1. ordered Sr0.875Ca0.125O in R-3m, oxygen–strontium anti-site defect pair, charge: 0: ML-r2SCAN meta-GGA total energy change on exchanging the positions of two nearby atoms 9.4 eV
2. AlBa2LaSe5 in Cmc21, lanthanum–aluminum anti-site defect pair, charge: 0: ML-r²SCAN+rVV10 total energy change on exchanging the positions of two nearby atoms 1.8 eV
3. Ra7NiO8 in P4/mmm, Ra and Ni on each other's sites, charge: 0: ML-r²SCAN+U total energy change on exchanging the positions of two nearby atoms 2.7 eV
4. AlCo2Ge in Fm-3m, germanium–aluminum anti-site defect pair, charge: 0: ML-r2SCAN meta-GGA total energy change on exchanging the positions of two nearby atoms 0.7 eV
5. GeSc4Se4 in C2/m, germanium–selenium anti-site defect pair, charge: 0: ML-r²SCAN+rVV10 total energy change on exchanging the positions of two nearby atoms 1.8 eV
6. P3RbSi2 in C2/c, rubidium–silicon anti-site defect pair, charge: 0: ML-r2SCAN meta-GGA total energy change on exchanging the positions of two nearby atoms 4.3 eV
7. Ga2Mg3Ti in Fd-3m, magnesium–titanium anti-site defect pair, charge: 0: ML-r2SCAN meta-GGA total energy change on exchanging the positions of two nearby atoms 1.2 eV
8. B4Zr3 in Immm, boron–zirconium anti-site defect pair, charge: 0: ML-r2SCAN meta-GGA total energy change on exchanging the positions of two nearby atoms 9.2 eV
9. Bi2GeTe4 in R-3m, germanium–bismuth anti-site defect pair, charge: 0: ML-r²SCAN+rVV10 total energy change on exchanging the positions of two nearby atoms 0.2 eV
10. G-phase Al12Mn, aluminum–manganese anti-site defect pair, charge: 0: ML-r2SCAN meta-GGA total energy change on exchanging the positions of two nearby atoms 1.7 eV
11. CsNbTe2 in P1, Cs and Nb on each other's sites, charge: 0: ML-r²SCAN+rVV10 total energy change on exchanging the positions of two nearby atoms 3.7 eV
12. CS2V2 in P-3m1, carbon–sulfur anti-site defect pair, charge: 0: ML-r²SCAN+rVV10 total energy change on exchanging the positions of two nearby atoms 3.5 eV
13. CdS in F-43m, Cd and S on each other's sites, charge: 0: ML-r²SCAN+rVV10 total energy change on exchanging the positions of two nearby atoms 6.2 eV
14. Lu2MnNbSi2 in Cmmm, manganese–silicon anti-site defect pair, charge: 0: ML-r2SCAN meta-GGA total energy change on exchanging the positions of two nearby atoms 1.7 eV
15. La2Sb3V5 in R-3m, antimony–vanadium anti-site defect pair, charge: 0: ML-r²SCAN+rVV10 total energy change on exchanging the positions of two nearby atoms 2.8 eV
16. AlGe2Sc2 in C2/m, germanium–scandium anti-site defect pair, charge: 0: ML-r2SCAN meta-GGA total energy change on exchanging the positions of two nearby atoms 3.5 eV